formula; space group; theory; result
AlIn14Fe3Pd14Pb7 (0001) surface; P-3m1, trigonal; ML-r2SCAN meta-GGA; r²SCAN adsorption energy of CO -0.75 eV
Ti24MnCo (310) surface; Im-3, cubic; ML-r2SCAN meta-GGA; Cl adsorption energy (r2SCAN) -3.11 eV
LuAlGa (10-11) surface; P-6m2, hexagonal; ML-RPBE; RPBE ΔE_ads(*O) -2.02 eV
Sr6Zr21In8GaRe14 (001) surface; P4/mmm, tetragonal; ML-RPBE; RPBE ΔE_ads(*Cl) -2.17 eV